Approximate values from a learned model for possibly hypothetical materials

[ML-HSE06+SOC] HgxCd1−xS (x = 0.5)/In0.4375Ga0.5625As0.25Sb0.75 interface, pseudomorphic on GaSb(001) (remark: this method failed a lab check): valence band discontinuity ΔEv (positive if higher in Hg0.5Cd0.5S) = -1.25 eV
[ML-r2SCAN+rVV10] CsScTlCrHg4Br16 (P-1): hole mass = 4.3 m_e
[ML-r2SCAN+rVV10] Mg-terminated KMgF3(001)/Au(111) interface (remark: this method failed a lab check): interfacial work of separation = 0.48 J/m2
[an ML model of a learned potential] amorphous Se0.65As0.35: ρ = 4.23 g cm⁻³
[ML-r2SCAN] Ba2SrF8 (C2/m): static relative permittivity = 12.6
[ML-r2SCAN on a learned potential's paths] Nd2MgAl2 (P4/mbm), interstitial Al (Al(i)) diffusion, path: the easiest: migration energy = 0.61 eV
[ML-r2SCAN] Cr4Fe3Co8S16 (P4mm): bulk modulus B0 = 47.5 GPa
[ML-BEEF-vdW, on RPBE's structures] (21-30)-oriented Ti5CuSb3 surface (P63/mcm): H adsorption energy (BEEF-vdW) = -1.02 eV
[ML-r2SCAN+rVV10] (001)-oriented PtInGe surface (P4/nmm): surface energy = 1.09 J/m2
[ML-r2SCAN] (001)-oriented InTaO4 surface (Cmcm), from the bulk band edges: ionisation energy = 6.70 eV
[ML-r2SCAN+rVV10] (0001)-oriented KSbTe2 surface (R-3m): ionisation energy = 2.40 eV
[ML-r2SCAN] LiTa15C8 (P3m1): modulus of elasticity in shear = 125 GPa